Rough figures, taken from calculations and perturbed at random

* monoclinic HfO2 (No. 14), S-H pair (S_O–H_i): approximate HSE06 (remark: S_O–H_i(+7) is lower with its parts further apart; S_O–H_i(+7) may not be converged; S_O–H_i(+5) may not be converged; a level of S_O–H_i may be missing) (+7/+5) thermodynamic transition level below the conduction band edge 4.88 eV
* HfZrO4 (Pc), W on Hf's site next to Y on Hf's site, an ordered alloy: approximate HSE06 (0/-1) thermodynamic transition level below the conduction band edge 2.08 eV
* α-quartz SiO2 (No. 154), Mg-Na pair (Mg_Si–Na_i): approximate HSE06 (remark: the host may rearrange around Mg_Si–Na_i(+2); the host may rearrange around Mg_Si(+1); a lower state of Mg_Si(+1) may be missing) E_b ((Mg_Si–Na_i)^{••} from Mg_Si^{•} + Na_i^{•}, energy cost of separating the pair) 0.01 eV
* SiC (F-43m), Co migration by the interstitial mechanism, 3C, charge +1, unpaired electrons: 2: approximate r2SCAN energy barrier for three-dimensional migration 2.37 eV
* θ-Al2O3 (C2/m), Al vacancy: approximate HSE06 (remark: v_Al(-3) may not be converged) (-2/-3) thermodynamic transition level above the valence band edge 2.47 eV
* monoclinic ZrO2 (No. 14), Ti-Y pair (Ti_Zr–Y_Zr): approximate HSE06 (0/-1) thermodynamic transition level above the valence band edge 0.26 eV